Formula; Space group; Theory; Remark; Band gap E_g neglecting spin-orbit coupling (r2SCAN) [eV]
SrBaCe2P4; P2/m; ML-r2SCAN meta-GGA; -; 0.70
C₁₂H₁₂P₄O₃; P1̄; ML-r2SCAN meta-GGA; -; 3.88
Ca₆Bi₃Sb; P2₁/c; ML-r2SCAN meta-GGA; -; 1.05
PtSi₁₅O₃₂; C2/m; ML-r2SCAN meta-GGA; -; 2.73
RbAuZrS₃; Cmcm; ML-r2SCAN meta-GGA; -; 1.03
Ba₄Zr₃TiO₁₂; Cm; ML-r2SCAN meta-GGA; -; 3.15
CaZrAl₃NO₁₀; P2₁/m; ML-r2SCAN meta-GGA; -; 3.10
GaTiSbO₆; P321; ML-r2SCAN meta-GGA; -; 3.00
CuIn₅Te₈; P1̄; ML-r2SCAN meta-GGA; -; 0.55
Si₉Cl₃F₅O₂; P1̄; ML-r2SCAN meta-GGA; -; 2.00
MgZnCu₄Ge₂S₈; P3₂21; ML-r2SCAN meta-GGA; -; 1.06
Ba₈IrSeO₁₆; Pmm2; ML-r2SCAN meta-GGA; -; 0.65
BaCdInF₇; C2/c; ML-r2SCAN meta-GGA; -; 4.93
Li2Sr3(CN2)4; P21/c; ML-r2SCAN meta-GGA; -; 3.99
IrAsSe₄; P1̄; ML-r2SCAN meta-GGA; -; 0.64
YAl2Te3As; Pc; ML-r2SCAN meta-GGA; -; 1.35
C₈H₁₈N₃S₃Sr; C2; ML-r2SCAN meta-GGA; -; 3.97
Na4SiH2F6; I4/mmm; ML-r2SCAN meta-GGA; -; 6.38
Nd₃PaS₂Br₁₀; Aem2; ML-r2SCAN meta-GGA; 4f levels left out; 1.92
C₁₄H₁₀NiN₁₂S₂; P2₁/c; ML-r2SCAN meta-GGA; -; 2.06
Zn2PbSe4; I-4; ML-r2SCAN meta-GGA; -; 0.67
Rb2InCsI6; P21/c; ML-r2SCAN meta-GGA; -; 2.28
La₃VO₇; P6₃; ML-r2SCAN meta-GGA; -; 3.01
SrVAsO₆; P3̄1c; ML-r2SCAN meta-GGA; -; 1.91
Rb₂KYBr₆; P2₁/c; ML-r2SCAN meta-GGA; -; 5.15
double perovskite Sr₂InNbO₆; P2₁/c; ML-r2SCAN meta-GGA; -; 4.29
ordered CdTe₀.₂₅S₀.₇₅; P3m1; ML-r2SCAN meta-GGA; -; 0.29
TiO(CO3); Fdd2; ML-r2SCAN meta-GGA; -; 3.14
VO(PO₄); Cc; ML-r2SCAN meta-GGA; -; 2.06
Rb₂CaZnAs₂; Pmc2₁; ML-r2SCAN meta-GGA; -; 0.78
Rb₃Zn₁₂Ge₃As₉P₄; P2; ML-r2SCAN meta-GGA; -; 0.43
CsCaAsS₄; P2₁/m; ML-r2SCAN meta-GGA; -; 2.34